Surrogate-model predictions

## tetragonal AlInP2(100) [zincblende (110)]/orthorhombic antiperovskite Sr3SiO(100) stack
ML-r2SCAN+rVV10 results
interfacial work of separation: 1.03 J m-2

## orthorhombic SrRuO3(100)/C15 ZrW2(110) stack
ML-r2SCAN+rVV10 results
interfacial work of separation: 4.1 J m-2

## Pm-3m VTc(100) on Fd-3m PrPt2(111)
ML-r2SCAN+rVV10 results
interfacial work of separation: 3.78 J m-2

## L10 NbIr(101)/rhombohedral Sb2Te2Se(0001) stack
ML-r2SCAN+rVV10 results
remark: this method failed a lab check: work of separation
interfacial work of separation: 1.26 J m-2

## P-3m1 La2O3(0001) on Fm-3m K2PdCl6(110)
ML-r2SCAN+rVV10 results
interfacial work of separation: 0.58 J m-2

## Mn5Si3-type Y5Si3(10-10)/tetragonal Mn2Au(001) stack
ML-r2SCAN+rVV10 results
interfacial work of separation: 2.77 J m-2

## cubic Nb3Sn(100)/orthorhombic InPO4(112) stack
ML-r2SCAN+rVV10 results
remark: this method failed a lab check: work of separation
interfacial work of separation: 2.13 J m-2

## Pm-3m Cu3Au(110) on Fddd Sc2S3(001)
ML-r2SCAN+rVV10 results
remark: this method failed a lab check: work of separation
interfacial work of separation: 1.44 J m-2

## fcc Pd(100)/defect chalcopyrite ZnAl2Se4(100) stack
ML-r2SCAN+rVV10 results
remark: this method failed a lab check: work of separation
interfacial work of separation: 1.86 J m-2

## La(001) coating on YVO4(110)
ML-r2SCAN+rVV10 results
remark: this method failed a lab check: a work of adhesion's change between two substrates
interfacial work of separation: 1.49 J m-2

## Fd-3m ZrW2(110) on C2/m NbTe2(10-1)
ML-r2SCAN+rVV10 results
interfacial work of separation: 2.25 J m-2

## C15 ZrW2(100)/cubic ScB12(100) stack
ML-r2SCAN+rVV10 results
interfacial work of separation: 5.99 J m-2

## fcc Pb(111)/cubic PbS(100) stack
ML-r2SCAN+rVV10 results
remark: this method failed a lab check: work of separation
interfacial work of separation: 0.58 J m-2

## tetragonal MnPd(001)/rock-salt MgO(100) stack
ML-r2SCAN+rVV10 results
remark: this method failed a lab check: work of separation
interfacial work of separation: 1.43 J m-2

## orthorhombic ScAlN2(100) [wurtzite (11-20)]/rhombohedral RbErO2(0001) stack
ML-r2SCAN+rVV10 results
interfacial work of separation: 0.44 J m-2

## P6222 TaGe2(0001) on P-3m1 SrMg2Bi2(10-11)
ML-r2SCAN+rVV10 results
remark: this method failed a lab check: work of separation
interfacial work of separation: 1.32 J m-2

## trigonal BaZnO2(10-10)/cubic RbAu(110) stack
ML-r2SCAN+rVV10 results
interfacial work of separation: 0.89 J m-2

## cubic ZrRh3(100)/trigonal CaMg2Sb2(0001) stack
ML-r2SCAN+rVV10 results
remark: this method failed a lab check: work of separation
interfacial work of separation: 2.53 J m-2

## Pm-3m ZrRu(110) on P-6m2 TaN(11-20)
ML-r2SCAN+rVV10 results
interfacial work of separation: 3.87 J m-2

## TaN(10-11) (P-6m2)/tetragonal MnIr(110) stack
ML-r2SCAN+rVV10 results
interfacial work of separation: 4.6 J m-2

## cubic ScSe(100)/tetragonal Dy2O2Te(101) stack
ML-r2SCAN+rVV10 results
remark: this method failed a lab check: work of separation
interfacial work of separation: 1 J m-2

## tetragonal CuAl2(110)/hexagonal FeSn(20-21) stack
ML-r2SCAN+rVV10 results
interfacial work of separation: 2.06 J m-2

## β-Ta2N(0001)/tetragonal CoSn2(100) stack
ML-r2SCAN+rVV10 results
interfacial work of separation: 3.25 J m-2

## C2/m Ga4GeO8(001) on Pnma Ca2Si(001)
ML-r2SCAN+rVV10 results
interfacial work of separation: 1.71 J m-2